Note: every value here is a machine-learned estimate of the named method's result; none was calculated or measured. Some random noise has been added.

Our ML-HSE06 estimate of the pair stabilization energy (energy saved by combining two neutral defects into a neutral complex) for an extra Hf atom between lattice sites as a nearest neighbour of the Zr interstitial in Si3N4 is about 0.7 eV.
When a single Nb interstitial at the interface of Tm on SiGe(110) (remark: an idealized interface) is treated with ML-r2SCAN, the segregation energy (final minus initial energy as the dopant leaves the semiconductor interior for the best interface site) is about -2.1 eV.
For the Pd interstitial held at the vacancy-centred N2V cluster in Ge (Fd-3m), ML-HSE06 gives the trapping energy (energy released when the neutral cluster binds one more neutral interstitial) as 2.4 eV.
Method: ML-HSE06; property: pair binding strength (energy by which the neutral pair lies below its separate neutral constituents); structure: the 1NN complex of substitutional Li on the B site with substitutional Co on the B site in bulk hexagonal BN; value: 1.6 eV.
Result for RhSi(001) (FeSi structure) coated with Au(111), with Cl at 0.60 monolayer coverage at the boundary (remark: this method has passed no lab check, and failed one on pairs that react), ML-r2SCAN+rVV10 level, interfacial work of separation: 0.6 J/m2.
With exchange and correlation described by ML-r2SCAN, the dopant segregation energy for a substitutional Al atom sitting between the Zr5Ge3 film and the SiGe(110) surface (remark: an idealized interface) is -1.1 eV.
